Estimates, from a fitted model

# ML-estimated thermal conductivity [W/(m K)]; ML-estimated enthalpy of formation ΔH_f [eV/atom]; ML-estimated linear thermal expansion coefficient [10⁻⁶/K]; ML-estimated shear modulus G [GPa]; ML-estimated Young's modulus [GPa]
Na2ZrTeSe6 | 0.8, -0.90, 21.9, 13.7, 34.8
SeAlO4 | 3.7, -1.93, 15.5, 38.7, 93
Ge3Rh | 10, -0.25, 12.1, 57, 147
TlNaTe | 0.52, -0.60, 30.8, 8.9, 23.0
MgPtPb | 30, -0.49, 14.2, 25.4, 70
GaGeO3 | 18, -2.00, 5.4, 62, 161
Er2Hf2O7 | 1.8, -3.85, 8.4, 97, 242
K3RuP6O12 | 2.2, -2.21, 21.4, 16.9, 41.4
GdRu4Sb12 (space group Im-3) | 2.6, -0.35, 10.2, 53, 131
LiK2Sb | 1.6, -0.56, 31.8, 9.1, 22.5
ZnSnP1.84As0.16 | 4.8, -0.30, 6.9, 39.7, 100
CeFe3.8Ni0.2P12 | 12, -0.64, 8.2, 118, 281
Ag3NbTe3.27Se0.73 | 0.70, -0.30, 15.2, 11.8, 30.7
Pb0.7Sn0.3S (space group Pnma) | 0.57, -0.51, 18.1, 22.7, 55
RbSm(WO4)2 | 2.5, -2.70, 10.5, 39.2, 99
Ba4ErB3O10 | 1.6, -3.22, 11.4, 34.8, 88
CsCl5Se | 0.56, -1.00, 41.8, 5.8, 14.8
CeFe4Bi12 | 1.3, -0.04, 17.4, 26.3, 70
LiLu0.8Y0.2F4 (space group I41/a) | 4.0, -4.03, 13.8, 35.5, 91
K4PrAs3Se8 | 0.57, -0.97, 26.3, 11.1, 28.4
MgSiN1.8As0.2Yb0.02O0.03 | 11, -1.29, 4.3, 88, 220
ReCu2O4 | 2.1, -1.17, 13.4, 15.5, 39.6
InWTe3 | 1.7, -0.24, 9.6, 17.8, 45.1
RbMgGaF6 | 2.6, -3.33, 16.7, 32.4, 81